Estimates, from a fitted model

For each compound: ML-estimated average volume per atom [Å³]; ML-estimated formation enthalpy [eV/atom]; ML-estimated Debye temperature [K]; ML-estimated modulus of compression [GPa]; ML-estimated thermal conductivity [W/m·K]
TbOBr: 20, -3.27, 240, 48, 3.1
BaMgCO3F2: 12.5, -2.99, 390, 63, 2.5
Mn4FeRe2O12: 12.0, -1.86, 380, 110, 2.4
Ce2SF4: 15.8, -3.99, 340, 90, 2.3
AgH8Ga3Br2N: 15.3, -0.32, 190, 16, 1.0
KTa0.9Nb0.1O3: 12.9, -2.93, 490, 180, 8
C2/c Ba0.1Sr0.9P2H8CN2O5: 10.3, -1.32, 350, 26, 1.0
Al2Fe3Ge3O12: 10.0, -2.23, 610, 180, 4.1
Pb0.9Mn0.1: 28, -0.01, 98, 40, 9
CaPt: 21, -0.86, 230, 90, 90
GaH12N3O15: 9.4, -0.77, 320, 18, 1.4
KNb4O8: 12.6, -2.71, 490, 170, 4.0
Rb3Na6C2VO8: 15.8, -1.79, 310, 41, 1.1
Rb3TaS4: 32, -1.44, 150, 17, 0.9
P21/c Sn3P2Se8: 26, -0.30, 170, 23, 0.9
POs2: 13.5, -0.16, 360, 320, 17